Values estimated by a neural network for possibly hypothetical materials.

formula  space group  method  remark  result
Ru2B3 on a β-Ga2O3(001) substrate  -  ML-r2SCAN with HSE06 band edges  this method failed a lab check  electron Schottky barrier 0.42 eV
GaN/Mg0.375Cd0.0625Zn0.5625O heterostructure grown on GaN(0001)  -  ML-HSE06 + spin-orbit coupling  this method failed a lab check  valence-band offset (first layer minus the second layer) 0.24 eV
amorphous Al62Si23Ta15 oxide  -  an ML model of a learned potential  -  ρ_mass 3.62 g/cm3
O3Si4  I41/amd  ML-PBEsol+U  without LO-TO splitting  highest-frequency Γ mode without LO–TO splitting 845 cm-1